a largely disordered ZnLu electrode on a-HfO2 was studied in ML-r2SCAN (remark: a learned potential made the glass), where its W_sep (unrelaxed) equals 3.89 J/m².
a-Hf-Sc-O-N (cation ratio Hf:Sc = 61:39, N/(N+O) = 0.5) was studied in ML-r2SCAN (remark: a learned potential made the glass), where its static k value equals 24.6.
The (10-1) surface of CaSeO3 (P21/m) (from the bulk band edges) was studied in ML-r2SCAN, where its ionisation energy equals 6.34 eV.
Within ML-HSE06, a-Sb–Se–S (19 at.% Sb, 24 at.% Se and 57 at.% S) (remark: a learned potential made the glass) is found to have an estimated energy gap excluding band tails of 1.90 eV.
The dilute limit of Cu doping in platinum was studied in ML-r2SCAN, where its enthalpy of solution from the pure element equals -0.45 eV.
a FeAl6(001)/CuBSe2(101) stack was studied in ML-r2SCAN+rVV10 with HSE06 band edges (remark: this method failed a lab check), where its ΦBn equals 1.58 eV.
Within ML-HSE06 on a learned potential's paths, lithium hopping between interstitial positions in triclinic AlGa3Li4Se8 (P1) (ion charge: 1, path: the easiest) is found to have a migration energy barrier of 0.36 eV.
Within ML-r2SCAN, a single Co ↔ Al site swap in cubic Al7Co (Im-3m) (charge: 0) is found to have a ΔE for site exchange of a nearby atom pair of 1.03 eV.
R-3m Ti5Al2C3(0001) on P-3m1 La2O3(0001) was studied in ML-r2SCAN+rVV10 (remark: this method failed a lab check), where its interfacial work of separation equals 2.19 J/m².
Within ML-r2SCAN, Fe–Si–P metallic glass (72 at.% Fe, 7 at.% Si and 21 at.% P) (remark: a learned potential made the glass) is found to have an energy of formation of -0.15 eV/atom.
Within ML-r2SCAN+rVV10 with HSE06 band edges, a film of AgScO2(01-12) on GaSb(110) is found to have a VBM of the film relative to the substrate of -2.27 eV.
1L MoTe2 supported on VSe2 was studied in ML-r2SCAN+rVV10, where its Wad (unrelaxed) equals 0.34 J/m².